Neural-network predictions for materials that may not exist.

YWSbO<sub>6</sub> (space group P2/c), Sb vacancy, under the most favorable growth conditions for the defect
functional: ML-r²SCAN with HSE06 band edges
remark: further charges may be stable
formation energy with Fermi level in mid gap: 2.99 eV

RaPtH<sub>6</sub> (space group R-3m)
functional: ML-r2SCAN
shear modulus: 13.7 GPa

Fe<sub>2</sub>PdAg (space group I4/mmm)
functional: ML-r2SCAN
energy of formation: 0.09 eV per atom

Ca<sub>3</sub>Al<sub>2</sub>N<sub>4</sub> (space group C2/c), Al self-interstitial, under the most favorable growth conditions for the defect
functional: ML-r²SCAN with HSE06 band edges
remark: further charges may be stable
formation energy with Fermi level in mid gap: 3.81 eV

PbSb<sub>2</sub>O<sub>6</sub> (space group P4<sub>2</sub>/mbc)
functional: ML-r2SCAN
static permittivity: 17.9

glassy TaGaSnO<sub>x</sub> (Ta:Ga:Sn = 72:22:6)
functional: ML-r2SCAN
remark: a learned potential made the glass
static dielectric constant: 15.8

YPtSb(110) [F-43m]/ZrO<sub>2</sub>(001) [P4<sub>2</sub>/nmc] interface
functional: ML-r²SCAN+rVV10 with HSE06 band edges
valence offset (film less substrate): 4.78 eV

Si<sub>0.9375</sub>Sn<sub>0.0625</sub>/Si<sub>0.875</sub>Sn<sub>0.125</sub> on a (110) Si<sub>0.75</sub>Ge<sub>0.25</sub> substrate
functional: ML-HSE06 with spin–orbit coupling
remark: this method failed a lab check
hole barrier from the first layer into the second: -0.25 eV